# Surrogate-model predictions for known or invented materials

[ML-DFT-r2SCAN] PtCaSi in Pnma, paired Pt-on-Ca and Ca-on-Pt antisites, charge: 0: energy cost of swapping two nearby atoms = 3.3 eV
[ML-DFT-r2SCAN] SiO₂ with an InTa overlayer (remark: a learned potential made the glass): work of adhesion Wad for rigid separation = 0.1 J/m²
[ML-HSE06+SOC] Al₀.₃₁₂₅Ga₀.₆₈₇₅As₀.₈₇₅Sb₀.₁₂₅/CdSTe (Te content 6.25%) heterojunction on a (110) Cd₀.₂₅Mg₀.₇₅Se substrate (remark: this method failed a lab check): valence-band offset (Al₀.₃₁₂₅Ga₀.₆₈₇₅As₀.₈₇₅Sb₀.₁₂₅ minus CdS₀.₉₃₇₅Te₀.₀₆₂₅) = 1.2 eV
[ML-DFT-r2SCAN] BiZn₂IrO₈ in Cmmm: modulus of rigidity = 56 GPa
[ML-r²SCAN+rVV10] Ba₄SeSCl₄ in P2₁: predicted energy band gap = 3.3 eV
[ML-DFT-r2SCAN] LiGaTi2O6 in R3: mh* = 4 m0
[ML-DFT-HSE06] NaCaAs in P4/nmm, C_As (remark: further charges may be stable): charge-state transition level (0/-1) referenced to the VBM = 1.1 eV
[ML-r²SCAN, averaged at 300 K, over all directions] Ga₄SiSb₂Se in I4̄2m: mean hole effective mass mh* = 0.32 m0
[ML-DFT-HSE06] NaBiMgIrN6 in R3: predicted energy band gap = 0.1 eV
[ML-HSE06+SOC] GaPSb (Sb content 68.75%)/AlGaSb (Al content 50%) heterojunction on a (001) In₀.₈₇₅Al₀.₁₂₅As substrate (remark: this method failed a lab check): conduction-band offset (Al₀.₅Ga₀.₅Sb minus GaP₀.₃₁₂₅Sb₀.₆₈₇₅) = 0.5 eV
[ML-r²SCAN+U+rVV10] Fr₄MnF₆(112̄0) surface in R3̄c: specific surface energy = 0.3 J/m²
[ML-DFT-r2SCAN] BaAl(LuO₃)F₂(101̄0) surface in P6̄2c, from the bulk band edges: valence band maximum below the vacuum level = 5.4 eV
[ML-r²SCAN with HSE06 band edges] PdSb/InGaP₂(110) interface (remark: this method failed a lab check): electron injection barrier = 1.0 eV
[ML-HSE06 on a learned potential's paths] Sr₃In₂O₆ in I4/mmm, Sr vacancy diffusion, ion charge: 2, path: the easiest: diffusion energy barrier = 0.8 eV
[ML-DFT-r2SCAN] melt-quenched amorphous Fe₀.₅₆Co₀.₁₉W₀.₁₆Ta₀.₀₉ (remark: a learned potential made the glass; the modulus is about 15% above a fully relaxed glass's): modulus of elasticity = 166 GPa
[ML-DFT-HSE06] glassy Ge₀.₁₃Sb₀.₁₃Se₀.₇₄ (remark: a learned potential made the glass): predicted band gap Eg excluding band-tail states = 2.0 eV